Estimated by a model fitted to DFT

Task: estimate the ML-estimated r2SCAN+rVV10 result for tetragonal BaAu₂O₄(101) deposited on monoclinic Y₂Si₂O₇(110).
Answer: interface separation energy 1.04 J m-2

Q: What does ML-estimated r2SCAN+rVV10 give for fcc Pt(110) deposited on orthorhombic YSi(001)?
A: The interface separation energy is 5.13 J m-2.

Q: What does ML-estimated r2SCAN+rVV10 give for monoclinic tungsten trioxide-structured WO₃(1̄01) with a NiAl(110) overlayer (remark: this method failed a lab check: a work of adhesion's change between two substrates)?
A: The work of interfacial separation per unit area is 0.96 J m-2.

Q: What does ML-estimated r2SCAN+rVV10 give for orthorhombic Y₃Ge₄(001) deposited on orthorhombic SrSn(001)?
A: The interface separation energy is 0.98 J m-2.

Task: estimate the ML-estimated r2SCAN+rVV10 result for tetragonal Hf₃Si₂(100) deposited on fcc Rh(111).
Answer: interface separation energy 5.01 J m-2

Q: What does ML-estimated r2SCAN+rVV10 give for hexagonal Zr(0001) deposited on rhombohedral In₆WO₁₂(0001) (remark: this method failed a lab check: work of separation)?
A: The interface separation energy is 4.14 J m-2.

Q: What does ML-estimated r2SCAN+rVV10 give for cubic SiC₂N₄(110) deposited on cubic NaCl(110)?
A: The interface separation energy is 0.43 J m-2.

Task: estimate the ML-estimated r2SCAN+rVV10 result for cubic InSb(100) deposited on orthorhombic RuSb₂(101).
Answer: interface separation energy 1.45 J m-2

Task: estimate the ML-estimated r2SCAN+rVV10 result for I4/mmm TiH2(101) on Im-3m Nb(111).
Answer: interface separation energy 2.82 J m-2

Task: estimate the ML-estimated r2SCAN+rVV10 result for hexagonal ZnO(112̄0) deposited on zinc-blende BeTe(110).
Answer: interface separation energy 1.01 J m-2

Task: estimate the ML-estimated r2SCAN+rVV10 result for TiAl-terminated antiperovskite-structured Ti₃AlN(111) with a Rh(001) overlayer (remark: this method has passed no lab check, and failed one on pairs that react).
Answer: work of interfacial separation per unit area 6.14 J m-2

Task: estimate the ML-estimated r2SCAN+rVV10 result for trigonal CaMg₂Bi₂(0001) deposited on cubic CaO(100).
Answer: interface separation energy 0.81 J m-2

Task: estimate the ML-estimated r2SCAN+rVV10 result for Fm-3m Pt(111) on P63/mmc Ta3AlC2(0001).
Answer: interface separation energy 5.78 J m-2

Task: estimate the ML-estimated r2SCAN+rVV10 result for rock salt-structured NaF(110) with a Sr(111) overlayer (remark: this method failed a lab check: a work of adhesion's change between two substrates).
Answer: work of interfacial separation per unit area 0.56 J m-2

Task: estimate the ML-estimated r2SCAN+rVV10 result for rhombohedral perovskite-structured LaAlO₃(101̄4) with a Ti(0001) overlayer (remark: this method failed a lab check: a work of adhesion's change between two substrates).
Answer: work of interfacial separation per unit area 2.56 J m-2

Q: What does ML-estimated r2SCAN+rVV10 give for orthorhombic TiGe₂(111) deposited on orthorhombic HfSi₂(021)?
A: The interface separation energy is 1.93 J m-2.

Q: What does ML-estimated r2SCAN+rVV10 give for CuZn(110) on W5Si3(101) (W5Si3 structure) (remark: this method has passed no lab check, and failed one on pairs that react)?
A: The work of interfacial separation per unit area is 3.13 J m-2.

Q: What does ML-estimated r2SCAN+rVV10 give for cubic Ir₃Ge₇(100) deposited on tetragonal TaMoN(001)?
A: The interface separation energy is 1.73 J m-2.

Q: What does ML-estimated r2SCAN+rVV10 give for C2/c Pd5B2(100) on Fm-3m Pd(111)?
A: The interface separation energy is 3.74 J m-2.

Q: What does ML-estimated r2SCAN+rVV10 give for Fd-3m LaPt2(100) on Pm-3m PbTiO3(100) (remark: this method failed a lab check: work of separation)?
A: The interface separation energy is 2.04 J m-2.

Q: What does ML-estimated r2SCAN+rVV10 give for Mo-terminated A15-structured Mo₃Si(001) with a La(001) overlayer (remark: this method has passed no lab check, and failed one on pairs that react)?
A: The work of interfacial separation per unit area is 2.97 J m-2.

Q: What does ML-estimated r2SCAN+rVV10 give for cubic RbCl(100) deposited on X₁-La₂SiO₅(100)?
A: The interface separation energy is 0.57 J m-2.

Task: estimate the ML-estimated r2SCAN+rVV10 result for cubic ZrO₂(111) deposited on trigonal CaCd₂P₂(0001).
Answer: interface separation energy 0.72 J m-2

Q: What does ML-estimated r2SCAN+rVV10 give for spinel ZnAl₂S₄(100) deposited on tetragonal Y₂Ge₂O₇(001)?
A: The interface separation energy is 1.62 J m-2.

Task: estimate the ML-estimated r2SCAN+rVV10 result for Fm-3m LaP(100) on Pm-3m BaZrO3(110).
Answer: interface separation energy 1.25 J m-2

Task: estimate the ML-estimated r2SCAN+rVV10 result for antifluorite Ir₂P(110) deposited on trigonal CaCd₂As₂(0001) (remark: this method failed a lab check: work of separation).
Answer: interface separation energy 1.65 J m-2

Task: estimate the ML-estimated r2SCAN+rVV10 result for B2 TiRe(100) deposited on rhombohedral LaCuO₃(112̄0).
Answer: interface separation energy 5.71 J m-2

Task: estimate the ML-estimated r2SCAN+rVV10 result for Ca-terminated orthorhombic perovskite-structured CaSnO₃(010) with a CuZn(110) overlayer (remark: this method failed a lab check: a work of adhesion's change between two substrates).
Answer: work of interfacial separation per unit area 0.96 J m-2

Task: estimate the ML-estimated r2SCAN+rVV10 result for cubic Cu₃Au(100) deposited on orthorhombic Sc₂Se₃(001) (remark: this method failed a lab check: work of separation).
Answer: interface separation energy 1.34 J m-2

Q: What does ML-estimated r2SCAN+rVV10 give for cubic MgAg(110) deposited on fluorite-type NiSi₂(111)?
A: The interface separation energy is 2.03 J m-2.

Task: estimate the ML-estimated r2SCAN+rVV10 result for ζ-Fe2N-structured V₂C(111) with a CoAl(110) overlayer (remark: this method has passed no lab check, and failed one on pairs that react).
Answer: work of interfacial separation per unit area 3.38 J m-2

Task: estimate the ML-estimated r2SCAN+rVV10 result for L12 Ni₃Si(100) deposited on monoclinic TiS₃(001) (remark: this method failed a lab check: work of separation).
Answer: interface separation energy 2.5 J m-2